Estimates, from a fitted model

For each compound: ML-estimated indentation hardness [gigapascals]; ML-estimated Debye temperature [kelvins]
C3Ce4Ge = 5.1 260
CuNiGe = 4.0 350
Y7P12Ag17 = 2.9 260
Sr0.04Ba0.96Ga6 = 3.8 290
orthorhombic SmLiGe1.4Sb0.6 (Pnma) = 4.1 300
ErAl2P7O22 = 7.1 500
TiNbRuV = 6.1 380
B12Te = 29 940